crystal & functional & remark & effective work function [eV] \\
\hline
Cd3Zr on amorphous HfO2 & ML-DFT (r2SCAN) & a learned potential made the glass; this method failed a lab check & 3.59 \\
crystalline Bi$_3$Hf deposited on HfO$_2$, with 7 interfacial O atoms per nm² & ML-DFT (r2SCAN) & a learned potential made the glass; this method failed a lab check & 4.45 \\
CoTi on amorphous ZrO2 with 4.5 O/nm² between them & ML-DFT (r2SCAN) & a learned potential made the glass; this method failed a lab check & 3.81 \\
Tc deposited on ZrO$_2$ & ML-DFT (r2SCAN) & a learned potential made the glass; this method failed a lab check & 4.23 \\
largely disordered HfNi deposited on HfO$_2$, with 4.5 interfacial O atoms per nm² & ML-DFT (r2SCAN) & a learned potential made the glass; this method failed a lab check & 3.67 \\
crystalline Ru3Zr on amorphous Al2O3 & ML-DFT (r2SCAN) & a learned potential made the glass; this method failed a lab check & 4.26 \\
largely disordered Ti$_3$Tl deposited on Al$_2$O$_3$ & ML-DFT (r2SCAN) & a learned potential made the glass; this method failed a lab check & 3.74 \\
largely disordered LuZn deposited on HfO$_2$, with 4.5 interfacial O atoms per nm² & ML-DFT (r2SCAN) & a learned potential made the glass; this method failed a lab check & 3.48 \\
crystalline PtMoN$_2$ deposited on ZrO$_2$, with 7 interfacial O atoms per nm² & ML-DFT (r2SCAN) & a learned potential made the glass; this method failed a lab check & 5.44 \\
crystalline Mo3Ni on amorphous HfSiO4 with 2 O/nm² between them & ML-DFT (r2SCAN) & a learned potential made the glass; this method failed a lab check & 4.47 \\
crystalline Zr$_3$MoN$_4$ deposited on HfO$_2$ & ML-DFT (r2SCAN) & a learned potential made the glass; this method failed a lab check & 3.48 \\
largely disordered Cd$_3$Nb deposited on HfO$_2$, with 7 interfacial O atoms per nm² & ML-DFT (r2SCAN) & a learned potential made the glass; this method failed a lab check & 4.54 \\